Output of a DFT surrogate for known or invented materials.

[ML-r²SCAN+rVV10] a-Si0.97Ge0.03O2 (remark: a learned potential made the glass): Young's modulus = 67 GPa
[ML-r2SCAN] amorphous Hf74Ti26 oxynitride with 40% N (remark: a learned potential made the glass): static dielectric constant = 26.3
[ML-r²SCAN+rVV10] NaLiBeSnTe4 (R-3m, no. 166) (remark: without LO-TO splitting): top optical phonon = 448 cm-1
[ML-r2SCAN] (11-20)-oriented SmBi3O6 surface (R-3, no. 148) (remark: 4f levels left out): ionization energy = 4.74 eV
[ML-r²SCAN+U] Li5Ni4TcO10 (P-1, no. 2): mean electron mass = 2.69 m_e
[ML-r2SCAN] UTeSe2S2 (C2/m, no. 12): predicted band gap = 0.33 eV
[ML-r²SCAN+rVV10] a-Zn0.42Sn0.31Mg0.27O1.31 (remark: a learned potential made the glass): formation energy = -1.96 eV/atom
[ML-r2SCAN] Ag3Nb in contact with a-Al2O3 (remark: a learned potential made the glass): unrelaxed work of separation = 0.61 J/m²
[ML-r2SCAN] Cu2IrNi (Cmmm, no. 65): plasma frequency = 5.95 eV
[ML-r2SCAN] Ru4IrV4 (I4/mmm, no. 139): plasma frequency = 3.75 eV
[ML-r²SCAN+rVV10] (110)-oriented KZnGaSe3 surface (C2221, no. 20): ionization energy = 5.28 eV
[ML-r2SCAN] a-Al0.56Ta0.37Si0.07O1.905 (remark: a learned potential made the glass): predicted gap with tail states = 3.83 eV
[ML-r2SCAN] ScBr2F (Immm, no. 71): energy of formation = -2.71 eV/atom
[ML-HSE06] Mn2LiSe (I4/mmm): predicted band gap = 0.10 eV
[ML-r2SCAN] Li9La3CoP7 (P212121, no. 19): mean linear thermal expansion at 300 K = 18.7 ppm/K
[ML-DD-RSH-CAM] Tb2Ti2O5S2 (I4/mmm), O vacancy (remark: further charges may be stable; 4f levels left out): transition level above valence band (+1/0) = 2.15 eV
[ML-r²SCANh] Sc4TiS8 (C2/m): electronic permittivity = 7.98
[ML-r²SCAN+rVV10 with HSE06 band edges] TlIn3Te6 (P21/m, no. 11), Tl(In), in the growth that favours it most (remark: further charges may be stable): formation energy with Fermi level in mid gap = 0.24 eV
[ML-HSE06] Rb2Si3B2O10 (Pm-3): predicted band gap = 6.98 eV
[ML-HSE06 + spin-orbit coupling] Al0.875Ga0.125As/Si interface, (001) orientation, at the in-plane lattice constant of GaAs (remark: this method failed a lab check): hole barrier from the first layer into the second = -0.38 eV
[ML-HSE06] La2ScCrSe6 (P21/c), interstitial Se (remark: further charges may be stable): transition level above valence band (0/-1) = 1.13 eV
[ML-r2SCAN] La4ZnGaN (Cmcm), (101) surface: work function = 2.67 eV
[ML-r2SCAN] GePN3 (Cc, no. 9): mean linear thermal expansion at 300 K = 2.9 ppm/K
[ML-r²SCAN+rVV10] BaGe3S4 (P-1, no. 2): bulk modulus = 33.8 GPa